Machine-learning estimates, not calculations

surrogate HSE06 run on HfO2 (space group Pca21), P on Hf's site next to interstitial O (remark: shallow levels aren't counted) finished: E(-3/-5) - E_VBM = 5.43 eV
estimated HSE06 run on tetragonal SnO, beryllium interstitial neighboring a carbon interstitial (Be(i)–C(i)) (remark: shallow levels aren't counted) finished: E(+2/+1) - E_VBM = 0.55 eV
ML-predicted HSE06 run on rutile GeO2, antimony atom occupying a germanium lattice site neighboring a tantalum atom occupying a germanium lattice site (Sb(Ge)–Ta(Ge)) (remark: shallow levels aren't counted) finished: E(+2/0) - E_VBM = 3.69 eV
ML-estimated HSE06 run on monoclinic Ga2O3, carbon atom occupying an oxygen lattice site neighboring a scandium atom occupying a gallium lattice site (C(O)–Sc(Ga)) (remark: shallow levels aren't counted) finished: E(+4/+3) - E_VBM = 2.07 eV
surrogate HSE06 run on wurtzite ZnO (space group P63mc), C on O's site next to Ta on Zn's site (remark: shallow levels aren't counted) finished: E(+3/+2) - E_VBM = 0.47 eV
estimated HSE06 run on sinoite (Si2N2O), lithium atom occupying a silicon lattice site neighboring a lithium interstitial (Li(Si)–Li(i)) (remark: shallow levels aren't counted) finished: E(0/-1) - E_VBM = 1.72 eV
estimated HSE06 run on quartz (SiO2) (space group P3221), nitrogen atom occupying an oxygen lattice site neighboring a silicon monovacancy (N(O)–V(Si)) (remark: shallow levels aren't counted) finished: E(0/-1) - E_VBM = 3.77 eV
ML-estimated HSE06 run on α-Al2O3, carbon atom occupying an aluminum lattice site neighboring an iron atom occupying an aluminum lattice site (C(Al)–Fe(Al)) (remark: shallow levels aren't counted) finished: E(-4/-5) - E_VBM = 7.3 eV
ML-estimated HSE06 run on C (space group Fd-3m), interstitial Cr next to interstitial O (remark: shallow levels aren't counted) finished: E(0/-1) - E_VBM = 3.72 eV
ML-estimated HSE06 run on c-Si, sodium interstitial neighboring a silicon self-interstitial (Na(i)–Si(i)) (remark: shallow levels aren't counted) finished: E(+1/0) - E_VBM = 0.64 eV
surrogate HSE06 run on rhombohedral LaAlO3 (space group R-3c), O on La's site next to interstitial K (remark: shallow levels aren't counted) finished: E(+4/+3) - E_VBM = 0.45 eV
ML-predicted HSE06 run on bixbyite In2O3 (space group Ia-3), F on O's site next to interstitial Co (remark: shallow levels aren't counted) finished: E(+3/+2) - E_VBM = 1.52 eV